Estimated by a model fitted to DFT

SiC (space group P63mc), As migration by the interstitial mechanism, 4H, charge +1 by ML-r²SCAN -> migration barrier 2.53 eV
zinc blende ZnSe, V_Zn-mediated Ta_Zn diffusion, -2 charge state by ML-predicted r²SCAN -> migration barrier 1.66 eV
zinc blende BAs, V_B-mediated Ca_B diffusion, -4 charge state by ML-estimated r²SCAN -> migration barrier 3.78 eV
polar orthorhombic HfO2, V_O-mediated P_O diffusion, -1 charge state by ML-HSE06 -> migration barrier 2.93 eV
TiN (space group Fm-3m), Mo migration by the vacancy mechanism, rock-salt, on N's site, paired with a vacancy of N by estimated r²SCAN -> migration barrier 4.15 eV
YF3 (space group Pnma), I migration by the interstitial mechanism, orthorhombic, charge +1 by ML-estimated r²SCAN -> migration barrier 0.97 eV
bixbyite Y2O3, Se diffusing interstitially, +2 charge state by estimated r²SCAN -> migration barrier 1.56 eV
zinc blende ZnTe, W diffusing interstitially, +3 charge state by ML-predicted r²SCAN -> migration barrier 1.38 eV